{"compound": "CoNb3O24P6", "space_group": "P1", "method": "ML-r²SCAN+U", "effective mass (holes) [m_0]": 14.4}
{"compound": "Mg6Sc12Mn3Ru10Au5", "space_group": "Cmmm", "method": "ML-r2SCAN", "Drude plasma frequency [eV]": 2.47}
{"compound": "non-crystalline Se-Sb-Si (41 at.% Sb and 10 at.% Si, balance Se)", "method": "ML-HSE06", "remark": "a learned potential made the glass", "predicted energy gap excluding band tails [eV]": 1.75}
{"compound": "amorphous SiO2/HfO2 with an oxide layer of 50% Gd and 50% Ti, at 3.6×10¹⁴ cations/cm²", "method": "ML-r2SCAN", "remark": "a learned potential made the glass; this method failed a lab check; the HfO2 is largely crystalline", "ΔVT [V]": -0.221}
{"compound": "GeIr2Rh4Sc7", "space_group": "Pm", "method": "ML-r2SCAN", "incompressibility [GPa]": 139}
{"compound": "O3Tm2", "space_group": "C2", "method": "ML-r2SCAN", "r2SCAN electronic dielectric constant": 3.86}
{"compound": "Ti5Nb5Si3Mo15P12", "space_group": "Immm", "method": "ML-r2SCAN", "Drude plasma frequency [eV]": 2.63}
{"compound": "ceria(110) (fluorite structure) with a molybdenum(110) overlayer", "method": "ML-r²SCAN+rVV10", "remark": "this method failed a lab check", "W_sep [J/m^2]": 2.38}
{"compound": "molybdenum(100)/single-layer platinum ditelluride", "method": "ML-r²SCAN+rVV10", "unrelaxed W_sep [J/m^2]": 2.93}
{"compound": "Ag2S4SnZn", "space_group": "I-4", "system": "temperature: 300", "method": "ML-r²SCAN+rVV10", "isotopically pure average lattice thermal conductivity at 300 K (r2SCAN, BTE) [W/m·K]": 0.72}
{"compound": "Ce2HfP6Sr3", "space_group": "C2/m", "method": "ML-r²SCAN+rVV10", "effective mass (holes) [m_0]": 0.90}
{"compound": "dicobalt silicide/zinc oxide (000-1) interface", "method": "ML-r2SCAN", "interfacial energy γ [J/m^2]": 1.15}